ML-r²SCAN gives Ag2PdAl2 (P4/mbm) an interband ε2 (1.25 eV) of 26.5.
ML-r²SCAN predicts that Y4Al5Si3Ge2 (P4mm) has an interband ε2 (1.25 eV) of 32.7.
ML-r²SCAN predicts that Ce6Ca23As (Fm-3m) has an interband ε2 (1.25 eV) of 23.0.
ML-r²SCAN predicts that Bi2CoAu (R3m) has an interband ε2 (1.25 eV) of 36.7.